Estimates from a network trained on simulations

ML-r2SCAN+rVV10 with HSE06 band edges run on Au(111)–PdS₂ monolayer interface (remark: this method failed a lab check) finished: barrier height ΦBn = 0.59 eV
ML-r2SCAN with HSE06 band edges run on RuB₂/Ga₂AsSb(001) (remark: this method failed a lab check) finished: barrier height ΦBn = 0.08 eV
an ML model of a dielectric-dependent hybrid+SOC run on β-Al₀.₅In₀.₅GaO₃/β-AlIn₀.₂₅Ga₀.₇₅O₃ heterostructure on a (001) β-In₀.₂₅Ga₁.₇₅O₃ substrate (remark: this method failed a lab check) finished: ΔEv (β-Al₀.₅In₀.₅GaO₃ relative to β-AlIn₀.₂₅Ga₀.₇₅O₃) = 0.30 eV
ML-r²SCAN run on HfSi₂/β-Ga₂O₃(100) finished: specific interface energy γi = -2.05 J m-2
ML-r2SCAN+rVV10 run on AlGeF₃ in Cm, (111̄) slab finished: surface energy per unit area = 0.44 J m-2
ML-HSE run on Rb2Se in Pnma finished: high-frequency dielectric constant ε∞ = 3.45
ML-r²SCAN run on Sc₃NiGe₂Ga₃ in P6̄2m finished: shear elastic modulus = 67 GPa
ML-HSE run on Si2S3 in P-31m, (11-22) surface, from the bulk band edges finished: ionization potential = 6.60 eV